Neural-network predictions for materials that may not exist (not calculations):

We ran ML-r²SCAN shifted to the HSE06 gap with spin–orbit coupling on BiCuTe2 [Pnma, orthorhombic] and found that its refractive index at 589 nm (along c) is 4.61.

We ran ML-r²SCAN+rVV10 shifted to the HSE06 gap on AsSbTe3 [Pnma, orthorhombic] and found that its refractive index at 589 nm (along c) is 5.87.

When S2Se2WZn [P-6m2, hexagonal] is calculated with ML-r²SCAN+rVV10 shifted to the HSE06 gap, the refractive index at 589 nm (along c) is 3.07.

We ran ML-r²SCAN shifted to the HSE06 gap on calcium thiogallate [Fddd, orthorhombic] and found that its refractive index at 589 nm (along c) is 2.33.

When CoF6La2O [Cc, monoclinic] is calculated with ML-r²SCAN+U shifted to the HSE06 gap, the refractive index at 589 nm (along c) is 1.70.

We ran ML-r²SCAN shifted to the HSE06 gap on AcH2IO2 [P2_1/m, monoclinic] and found that its refractive index at 589 nm (along c) is 1.96.

We ran ML-r²SCAN+rVV10 shifted to the HSE06 gap on C16H40Br6Ni4O5 [I-4, tetragonal] and found that its refractive index at 589 nm (along c) is 1.70.

We ran ML-r²SCAN+rVV10 shifted to the HSE06 gap on CsRbNaLiTh2Se6 [Imm2] and found that its refractive index at 589 nm (along c) is 2.40.

We ran ML-r²SCAN shifted to the HSE06 gap with spin–orbit coupling on BaPbFe4O8 [Imm2] and found that its refractive index at 589 nm (along c) is 2.19.

We ran ML-r²SCAN shifted to the HSE06 gap on CsRbZnSi4 [Fddd] and found that its refractive index at 589 nm (along c) is 3.55.

When CsNpO8P2 [P-3, trigonal] is calculated with ML-r²SCAN shifted to the HSE06 gap, the refractive index at 589 nm (along c) is 1.78.

When AgAl2S5Sc [Cmc2_1, orthorhombic] is calculated with ML-r²SCAN shifted to the HSE06 gap, the refractive index at 589 nm (along c) is 2.48.

When chromium oxybromide [Pmmn, orthorhombic] is calculated with ML-r²SCAN+U+rVV10 shifted to the HSE06 gap, the refractive index at 589 nm (along c) is 2.16.

When Be2Br8K2Sr [R-3m, rhombohedral] is calculated with ML-r²SCAN shifted to the HSE06 gap, the refractive index at 589 nm (along c) is 1.77.

When C14H9CoN6S [Ama2, orthorhombic] is calculated with ML-r²SCAN+rVV10 shifted to the HSE06 gap, the refractive index at 589 nm (along c) is 1.97.

When SrTm2S4 [Cmcm] is calculated with ML-r²SCAN shifted to the HSE06 gap, the refractive index at 589 nm (along c) is 2.44.

When AuPSe [Pca21] is calculated with ML-r²SCAN+rVV10 shifted to the HSE06 gap, the refractive index at 589 nm (along c) is 5.58.

We ran ML-r²SCAN shifted to the HSE06 gap on LaO2Rb [R-3m, rhombohedral] and found that its refractive index at 589 nm (along c) is 1.83.

We ran ML-r²SCAN shifted to the HSE06 gap on Ag2BeSe4Si [Pc, monoclinic] and found that its refractive index at 589 nm (along c) is 2.78.

We ran ML-r²SCAN shifted to the HSE06 gap on BiKMg [Pnma, orthorhombic] and found that its refractive index at 589 nm (along c) is 3.79.

When Cl4CsSc [Pbcn, orthorhombic] is calculated with ML-r²SCAN+rVV10 shifted to the HSE06 gap, the refractive index at 589 nm (along c) is 1.73.

When N16RuTi7Zn8 [P1, triclinic] is calculated with ML-r²SCAN shifted to the HSE06 gap, the refractive index at 589 nm (along c) is 2.92.

When Sr4SnTe3Se2 [P21/c] is calculated with ML-r²SCAN+rVV10 shifted to the HSE06 gap, the refractive index at 589 nm (along c) is 3.03.

When HfMoPaS6 [P-31c, trigonal] is calculated with ML-r²SCAN+U shifted to the HSE06 gap, the refractive index at 589 nm (along c) is 3.61.

We ran ML-r²SCAN shifted to the HSE06 gap on CuMgO2 [Cmme] and found that its refractive index at 589 nm (along c) is 2.32.

When RbNa7In8Se8 [Cmcm] is calculated with ML-r²SCAN+rVV10 shifted to the HSE06 gap, the refractive index at 589 nm (along c) is 3.21.

We ran ML-r²SCAN+U shifted to the HSE06 gap on K3Ni2SbO6 [P63/mcm] and found that its refractive index at 589 nm (along c) is 1.85.

When ZrCuI2F [P63mc] is calculated with ML-r²SCAN+rVV10 shifted to the HSE06 gap, the refractive index at 589 nm (along c) is 2.80.

We ran ML-r²SCAN+rVV10 shifted to the HSE06 gap on K3Pu2S6Tl [C2/m, monoclinic] and found that its refractive index at 589 nm (along c) is 2.26.

We ran ML-r²SCAN shifted to the HSE06 gap on NbO6PtSc [P4_2nm, tetragonal] and found that its refractive index at 589 nm (along c) is 2.58.

We ran ML-r²SCAN shifted to the HSE06 gap with spin–orbit coupling on N2PaRb [R-3m, rhombohedral] and found that its refractive index at 589 nm (along c) is 2.23.

When CdHgP4Si2 [I-4, tetragonal] is calculated with ML-r²SCAN shifted to the HSE06 gap, the refractive index at 589 nm (along c) is 3.62.